Output of a DFT surrogate for possibly hypothetical materials (not simulated directly):

[ML-r²SCAN+rVV10] Ge2ZrZn6 (No. 12): shear modulus G = 40 GPa
[ML-r2SCAN] UB6O12 (No. 14): effective mass of holes = 9 m_e
[ML-r2SCAN] YGa6 on O-terminated diamond(111): interfacial energy per unit area (γ_int) = -5.0 J m⁻²
[ML-r2SCAN] Li2Gd4Cu4S9 (No. 12): enthalpy of formation = -1.6 eV atom⁻¹
[ML-HSE06] AuNbMoB6 (No. 194): predicted band-gap energy = 0.0 eV
[ML-r²SCANh] MgCN2 (I-42d) (remark: without LO-TO splitting): maximum zone-center phonon frequency (no LO-TO splitting) = 2239 cm⁻¹
[ML-r2SCAN] Ta3Fe7Co3 (Pban), (100) surface: E_surf = 2.7 J m⁻²
[ML-r²SCAN+rVV10] Ru (0001)/BiOBr monolayer: unrelaxed work of adhesion = 0.6 J m⁻²
[ML-r²SCAN+rVV10] Ag (100)/h-BN monolayer: unrelaxed work of adhesion = 0.4 J m⁻²
[ML-HSE06 with spin–orbit coupling] junction between In0.9375Al0.0625As0.875Sb0.125 and AlSb, pseudomorphic on InP(001) (remark: this method failed a lab check): valence band discontinuity ΔE_v (positive if higher in In0.9375Al0.0625As0.875Sb0.125) = -0.2 eV
[ML-r2SCAN] LaScRhGa (No. 38): enthalpy of formation = -0.7 eV atom⁻¹
[ML-r²SCAN+rVV10] Zn2BeIn4Te9 (No. 5), (10-3) face: ionization energy = 5.4 eV